| Crystal | Symmetry | System | Functional | Remark | Result |
|---|---|---|---|---|---|
| Cu1 Fe5 P1 Pd4 | No. 187 | - | ML-DFT (r2SCAN) | - | predicted band gap 0.00 eV |
| BaHfN2(001) (P4/nmm)/Ga2O3(100) (C2/m) heterojunction | - | - | ML-r2SCAN+rVV10 with HSE06 band edges | - | valence offset (film less substrate) 3.07 eV |
| Ba2 O6 Sb1 Tb1 | No. 225 | - | ML-DFT (r2SCAN) | - | shear modulus 85 GPa |
| lithium nickel silicide LiNiSi | No. 129 | (1 1 1) slab | ML-DFT (r2SCAN) | - | adsorption energy of F by r2SCAN -1.73 eV |
| nickel palladium platinum oxide Ni3PdPt2O9 | No. 147 | (0001) slab, from the bulk band edges | ML-hybrid DFT (HSE06) | - | ionization energy 6.88 eV |
| MgRh3Ag4 intermetallic | No. 123 | - | ML-DFT (r2SCAN) | - | predicted band gap 0.00 eV |
| La3B2S | Pnma | - | ML-DFT (r2SCAN) | - | plasma frequency 1.73 eV |
| vanadium tungsten carbide V15WC8 | No. 8 | (1 3 1) slab | ML-DFT (r2SCAN) | - | surface energy 2.98 J/m² |
| amorphous Zr2Sc2O7 on 1L WS2 | - | - | ML-r2SCAN with hybrid band edges | a learned potential made the glass; this method failed a lab check | electron barrier 1.90 eV |
| niobium palladium phosphide NbPdP | No. 62 | (0 0 1) slab | ML-DFT (r2SCAN) | - | surface energy 1.79 J/m² |
| Cr(110) on a Co2Si-type Ni2Si(210) substrate | - | - | ML-r2SCAN+rVV10 | this method failed a lab check | work of separation 4.24 J/m² |
| tantalum platinum selenide TaPt2Se3 | No. 11 | - | ML-r2SCAN+rVV10 | - | bulk modulus 45.8 GPa |